C16H14P2SeS (P21) was studied in ML-r2SCAN with spin–orbit coupling, where its valence-band spin-splitting energy equals 1.08 meV.
RbAgHgTe2 (I-4m2) was studied in ML-r2SCAN with spin–orbit coupling, where its valence-band spin-splitting energy equals 0.86 meV.